Estimates from a network trained on simulations for known or invented materials (not simulated directly):

Within ML-DFT (r2SCAN), La2Cu7Fe3 (P2/m) is found to have a sunlight absorbed by an opaque piece of 36.6 %.

Au<sub>2</sub>Ga<sub>2</sub>Mn (P6<sub>3</sub>/mmc, No. 194) was studied in ML-DFT (r2SCAN), where its sunlight absorbed by an opaque piece equals 34.3 %.

Within ML-DFT (r2SCAN), CeCoFe<sub>4</sub> (P6/mmm, No. 191) is found to have a sunlight absorbed by an opaque piece of 39.2 %.

Pd3Cu2Zn3 (Immm) was studied in ML-DFT (r2SCAN), where its sunlight absorbed by an opaque piece equals 29.8 %.